According to an ML model of the study of a defect (r2SCAN, against HSE06's band edges), interstitial Se in Ca2AlNbO6 (P21/c) (remark: further charges may be stable) has a defect formation energy at mid-gap under the most favorable growth conditions of 6.54 eV. According to ML-r2SCAN+rVV10 with HSE06 band edges, the Li_Cd defect in orthorhombic CdCa2Sb2 (#72) (growth conditions most conducive to defect formation) (remark: further charges may be stable) has an energy of defect formation with the Fermi level at the gap centre of -0.21 eV.